Estimated by a model fitted to DFT

Ir(001) on a monoclinic tungsten trioxide-structured WO3(010) substrate by ML-estimated r2SCAN+rVV10 (remark: this method failed a lab check: a work of adhesion's change between two substrates) → work of separation (WoS) 0.78 J m-2
NbB(001) [Cmcm]/SiO2(10-11) [P3_221] by ML-estimated r2SCAN+rVV10 (remark: this method failed a lab check: work of separation) → work of interfacial separation 2.64 J m-2
In(101) [I4/mmm]/TaRu(110) [P4/mmm] by ML-estimated r2SCAN+rVV10 → work of interfacial separation 2.94 J m-2
FePt(001) [P4/mmm]/TaNi2(112) [I4/mmm] by ML-estimated r2SCAN+rVV10 → work of interfacial separation 5.03 J m-2
Zn(0001) on a delafossite-structured PdCoO2(01−12) substrate by ML-estimated r2SCAN+rVV10 (remark: this method has passed no lab check, and failed one on pairs that react) → work of separation (WoS) 1.41 J m-2
Ac(110) [Fm-3m]/Al(100) [Fm-3m] by ML-estimated r2SCAN+rVV10 → work of interfacial separation 1.66 J m-2
P(010) [Cmce]/ZnGeAs2(110) [I-42d] by ML-estimated r2SCAN+rVV10 → work of interfacial separation 0.25 J m-2
WSe2(0001) [P6_3/mmc]/LiCoO2(10-14) [R-3m] by ML-estimated r2SCAN+rVV10 → work of interfacial separation 0.52 J m-2